| Compound | Symmetry | System | Functional | Remark | Result |
|---|---|---|---|---|---|
| Zr3TiGa2O11(001) surface | P21 | from the bulk band edges | ML-hybrid DFT (HSE06) | - | IP 8.58 eV |
| NdSm2O3F3(101) surface | P1 | - | ML-DFT (r2SCAN) | 4f levels left out | IP 6.03 eV |
| Zr | P63/mmc | dilute Pt solute | ML-DFT (r2SCAN) | - | enthalpy of solution from the pure element -1.28 eV |
| La2Sc3In3B8O24 | R32 | - | ML-DFT (r2SCAN) | - | direction-averaged coefficient of linear thermal expansion (CLTE) at 300 K 3.7 10⁻⁶/K |